# Values estimated by a neural network (not first-principles results)

[ML-r²SCAN+rVV10] Rb2KZnCl5 [I4/mcm, #140]: hole mass = 3.6 m_e
[ML-DFT (r2SCAN)] Rb6BaSr2Sn3O12 [I-4, #82], (213) slab: surface energy = 0.64 J/m²
[ML-r²SCAN+rVV10] gold (100) covered by aluminum (100), coincidence cell 3 (remark: this method failed a lab check): work of separation = 3.10 J/m²
[ML-hybrid DFT (HSE06)] K5AuAs2 [P63/mmc, #194], Ga_K center (remark: further charges may be stable): transition level above valence band (0/-1) = 1.11 eV
[ML-DFT (r2SCAN)] TiAl2Si [I-4m2, #119]: shear modulus = 103 GPa
[ML-DFT (r2SCAN)] Lu2UO6 [P42/mnm, #136] (remark: without LO-TO splitting): top optical phonon = 747 cm⁻¹
[ML-r²SCAN+rVV10] zinc (10-10)/single-layer phosphorene contact: unrelaxed work of separation = 0.51 J/m²
[ML-DFT (r2SCAN)] La3Sc6Ga [F-43m, #216]: resistivity at 300 K = 247 μΩ cm
[ML-r²SCAN+U] LaAl3NiAsO9 [P-1, #2] (remark: without LO-TO splitting): top optical phonon = 812 cm⁻¹
[ML-hybrid DFT (HSE06)] Ga9Sb5Te6 [Pmm2, #25]: estimated band gap = 0.76 eV
[ML-r²SCAN+rVV10] Td-WTe2/single-layer zirconium disulfide contact: unrelaxed work of separation = 0.27 J/m²
[ML-HSE06 + SOC] In0.375Al0.125Ga0.5As0.8125P0.1875/In0.875Ga0.125As0.625P0.375 heterojunction, coherently strained to (110)-oriented GaAs (remark: this method failed a lab check): electron barrier from the first layer into the second = -0.32 eV
[ML-DFT (r2SCAN)] amorphous Hf77Nb16Bi7 oxide (remark: a learned potential made the glass): static dielectric constant = 20.6
[ML-r²SCAN with HSE06 band edges] gallium nitride (0001)–trimolybdenum silicide interface (remark: this method failed a lab check): electron barrier = 0.92 eV
[ML-r²SCAN+rVV10] CaB2Se6 [Cmce, #64]: energy of formation = -0.61 eV per atom
[ML-hybrid DFT (HSE06)] SrLaAl3O7 [P-1, #2]: electronic permittivity = 2.93
[ML-HSE06 + SOC] InGaSb (12.5% In)/InGaSb (6.25% In) heterojunction, coherently strained to (001)-oriented InP (remark: this method failed a lab check): hole barrier from the first layer into the second = 0.03 eV
[ML-DFT (r2SCAN)] NaLiZrS3 [P-4, #81]: bulk modulus = 43.4 GPa
[ML-r²SCANh] lithium calcium germanate [I-42m, #121]: static permittivity = 9.4
[ML-DFT (PBEsol)] Cr3SnN [P-421m]: shear modulus = 83 GPa
[ML-DFT (r2SCAN)] InGaP2 (001)–zirconium monogermanide interface: interface energy = 0.13 J/m²
[ML-r²SCAN+rVV10] (B8H12N2)(B2H2O4) [Cm, #8]: hole mass = 6.1 m_e
[ML-DFT (r2SCAN)] non-crystalline Co0.72B0.16Ti0.12 (remark: a learned potential made the glass): formation energy = -0.05 eV/atom
[ML-DD-RSH-CAM] Ca2SnTiRu2O10 [P-1, #2], Y_Ca center (remark: further charges may be stable): transition level above valence band (0/-1) = 2.93 eV